1. SrSb2F12 (P-1), Cr on Sb's site: ML-DD-RSH-CAM (remark: further charges may be stable) (1+/0) CTL above the VBM 2.07 eV
2. actinium rhodium silicide (AcRhSi3) (I4mm): ML-PBEsol B_0 118 GPa
3. Ba5Li3ZnBi2P3 (Pnma): ML-r2SCAN+rVV10 hole effective mass 0.51 m₀
4. silver titanium sulfide (AgTi4S8) (F-43m), (110) face: ML-r2SCAN specific surface energy 0.41 J/m^2
5. a-Si0.7Mg0.3O1.7/Ge7Sn gate stack: ML-r2SCAN with hybrid band edges (remark: a learned potential made the glass; this method failed a lab check) conduction-band offset ΔE_c (Si0.7Mg0.3O1.7 relative to Ge7Sn) 4.19 eV
6. Ni12Pt3Al intermetallic (P4/mmm), Ni and Pt on each other's sites, charge: 0: ML-r2SCAN formation energy of a pair of neighbouring anti-site defects -0.07 eV
7. YAgO2 (P63/mmc), (0001) surface: ML-r2SCAN IP 4.23 eV
8. Cu2HgGeS4 (I-42m), chromium at the copper position: ML-r2SCAN with HSE06 band edges (remark: further charges may be stable) (1+/0) CTL above the VBM 0.93 eV
9. rubidium lithium chloride (RbLiCl2) (Cmcm), (001) face: ML-r2SCAN+rVV10 IP 6.77 eV
10. AgHg4InTe2Se4 (C2): ML-G0W0 with spin-orbit coupling predicted E_gap 0.21 eV
11. CoPaP2N6 (C2/c): ML-HSE06 predicted E_gap 2.53 eV
12. MnRu2Ir intermetallic (Pm-3m): ML-r2SCAN B_0 267 GPa
13. amorphous Zr63Mo26Pd11: ML-r2SCAN (remark: a learned potential made the glass; the modulus is about 15% above a fully relaxed glass's) elastic modulus 79 GPa
14. gallium aluminum nitride (GaAl3N4) (Pmn2_1), holmium at the gallium position, optimal growth conditions for forming the defect: ML-r2SCAN with HSE06 band edges (remark: further charges may be stable) E_form (E_F at midgap) 1.77 eV
15. interface of Al0.0625Ga0.9375As0.5625Sb0.4375 with Cd0.8125Mg0.1875Se, (001) orientation, at the in-plane lattice constant of GaSb: ML-HSE06+SOC (remark: this method failed a lab check) ΔE_c (Cd0.8125Mg0.1875Se relative to Al0.0625Ga0.9375As0.5625Sb0.4375) -0.06 eV
16. barium indium phosphide (Ba2In5P5) (Pnma), oxygen at the phosphorus position: ML-HSE06 (remark: further charges may be stable) (1+/0) CTL above the VBM 0.51 eV